Surrogate-model predictions

* CuAu-I ordered In0.5Ga0.5As, Mg–B defect pair (MgGa–BGa), long-range-ordered alloy: ML-estimated HSE binding energy (positive if they attract) (Fermi level at mid-gap) 0.07 eV
* hexagonal La2O3 in P-3m1, Ge on La's site next to Ti on La's site: ML-HSE binding energy (positive if they attract) (Ge_La(+1) + Ti_La(+1) → Ge_La–Ti_La(+2)) 0.37 eV
* monoclinic hafnium oxide in P21/c, Sc–Fe defect pair (ScHf–FeHf): surrogate HSE (remark: shallow levels aren't counted) transition level above valence band (-2/-3) 3.63 eV
* zinc-blende GaAs in F-43m, B on Ga's site next to Be on Ga's site: ML-predicted HSE binding energy (positive if they attract) (B_Ga(0) + Be_Ga(-1) → B_Ga–Be_Ga(-1)) -0.07 eV
* aluminum nitride (AlN), Sb–Ag defect pair (SbAl–AgAl): estimated HSE binding energy (positive if they attract) (Ag_Al(-2) + Sb_Al(+2) → Ag_Al–Sb_Al(0)) 2.05 eV
* h-boron nitride in P63/mmc, F–Ti defect pair (F_{i}–Ti_{B}): estimated HSE (remark: shallow levels aren't counted) transition level above valence band (0/-1) 4.02 eV
* monoclinic gallium oxide, O–Ag defect pair (OGa–AgGa): ML-predicted HSE binding energy (positive if they attract) (Fermi level at mid-gap) 1.57 eV
* ceria (CeO2), W–In defect pair (WCe–InCe): estimated HSE binding energy (positive if they attract) (In_Ce(0) + W_Ce(+2) → In_Ce–W_Ce(+2)) 0.44 eV
* cubic boron arsenide, vacancy–As defect pair (VB–AsB): ML-HSE binding energy (positive if they attract) (between neutral defects) 2.47 eV
* orthorhombic nickel monosilicide in Pnma, V_{Si}-mediated Mn_{Si} diffusion: ML-estimated r²SCAN migration barrier 1.78 eV
* IGZO (InGaZnO4) in P2/m, Zr–Se defect pair (ZrZn–SeO), long-range-ordered alloy: ML-estimated HSE binding energy (positive if they attract) (Se_O(+2) + Zr_Zn(+2) → Se_O–Zr_Zn(+4)) -1.07 eV
* 4H-silicon carbide in P63mc, W_{i} diffusion, +1 charge state: ML-predicted HSE migration barrier 2.71 eV